Estimated by a model fitted to DFT

compound & theory & remark & work of separation [J/m²] \\
\hline
R-3m RbHoSe2(10-11) on R-3m RbNdS2(10-11) & ML-r²SCAN+rVV10 & - & 0.67 \\
Immm Nb3B4(001) on C2/m AlNbO4(20-1) & ML-r²SCAN+rVV10 & this method failed a lab check: work of separation & 1.23 \\